Estimated by a model fitted to DFT

Crystal & Functional & Ideal work of separation [J m-2] \\
\hline
tetragonal WSi2(001)/monoclinic MoTe2(001) junction & ML-r2SCAN+rVV10 & 0.85 \\
rhombohedral ZnSnF6(01-12)/orthorhombic MgNb2O6(100) junction & ML-r2SCAN+rVV10 & 0.67 \\
tetragonal CoPt(001)/hexagonal Tc(0001) junction & ML-r2SCAN+rVV10 & 4.91 \\
hexagonal MoP(10-10)/tetragonal Fe2B(101) junction & ML-r2SCAN+rVV10 & 3.56 \\